Machine-learning estimates, not calculations

compound	method	remark	W_sep [J m-2]
chromium(100) deposited on hexagonal silicon nitride (10-10)	surrogate r²SCAN+rVV10	this method failed a lab check: work of separation	3.1
Ti2AlC(0001) deposited on Nb3B2(111)	surrogate r²SCAN+rVV10	-	4.7